Machine-learning estimates, not calculations

With estimated r2SCAN, we obtain for S hopping via vacancies in ZnSe [F-43m] (zinc-blende, on Se's site, paired with a vacancy of Se, charge +2) a migration enthalpy of 1.53 eV.
Calculations on migration of interstitial Ti in WSe2 [P63/mmc] (bulk 2H, charge +1) with estimated HSE06 yield a diffusion barrier of 1.63 eV.
With ML-predicted HSE06, we obtain for interstitial iodine diffusion in SiC [F-43m] (3C, charge -1) a kinetic barrier to long-range diffusion of 1.5 eV.
Calculations on N migration by the interstitial mechanism in BeO [P63mc] (wurtzite, charge +3) with ML-estimated r2SCAN yield a migration barrier of 2.31 eV.
Calculations on Ta migration by the interstitial mechanism in LaAlO3 [R-3c] (rhombohedral, charge +5) with ML-estimated HSE06 yield a diffusion barrier of 3.24 eV.
With estimated r2SCAN, we obtain for C_i in the 0 charge state in ZrO2 (tetragonal) an energy barrier for diffusion (excluding formation) of 1.76 eV.
With ML-HSE06, we obtain for interstitial hafnium diffusion in Al2O3 [C2/m] (θ-phase, charge +1) a hopping barrier for long-range diffusion of 1.63 eV.
Calculations on the +3 state of interstitial N in ZnO (wurtzite) with ML-predicted HSE06 yield a hopping barrier for long-range diffusion of 1.43 eV.
Calculations on H interstitial with charge -1 in TiO2 [P42/mnm] (rutile) with estimated HSE06 yield a migration barrier of 0.85 eV.
With ML-predicted r2SCAN, we obtain for In_i [+3] in HfO2 [P21/c] (monoclinic) a diffusion barrier of 2.36 eV.
Calculations on Br migration by the vacancy mechanism in La2O3 [P-3m1] (hexagonal, on O's site, paired with a vacancy of O, charge +1) with surrogate r2SCAN yield a migration barrier of 2.71 eV.
With ML-HSE06, we obtain for migration of interstitial tin in Sc2O3 [Ia-3] (bixbyite, charge 0) a rate-limiting migration barrier of 1.28 eV.